Machine-learning estimates, not calculations

Calculations on the (Li(Hf) + Sn(Hf)) complex in ferroelectric orthorhombic HfO2 with surrogate DFT-HSE06 yield a binding energy (positive if they attract) (Li_Hf(-3) + Sn_Hf(-2) → Li_Hf–Sn_Hf(-5)) of -0.51 eV. With estimated DFT-HSE06, we obtain for the (Bi(C) + Zn(C)) complex in 4H-SiC a binding energy (positive if they attract) (Bi_C(+1) + Zn_C(-2) → Bi_C–Zn_C(-1)) of 1.05 eV. Calculations on the (Al(Si) + Re(Si)) complex in β-Si3N4 (space group P6_3/m) with ML-estimated DFT-HSE06 yield a binding energy (positive if they attract) (Al_Si(-1) + Re_Si(0) → Al_Si–Re_Si(-1)) of 0.07 eV. With surrogate DFT-HSE06, we obtain for the (Ba(Zr) + W(Zr)) complex in monoclinic ZrO2 a binding energy (positive if they attract) (Ba_Zr(-2) + W_Zr(+2) → Ba_Zr–W_Zr(0)) of 1.21 eV.